| compound | symmetry | theory | result |
|---|---|---|---|
| B$_{2}$Pt$_{2}$O$_{7}$ | P1 | ML-r2SCAN+U | Poisson's ratio 0.289 |
| PuFe intermetallic | Immm | ML-r2SCAN | ε$_{2}$ at 5 eV excluding the intraband (Drude) term 7.98 |
| La$_{6}$SiGeSb$_{2}$ | Pnma | ML-r2SCAN+rVV10 | density of states at the Fermi level 0.61 per eV per atom |
| GdFeCuZn | R3m | ML-r2SCAN | unscreened free-electron (Drude) plasma energy 3.99 eV |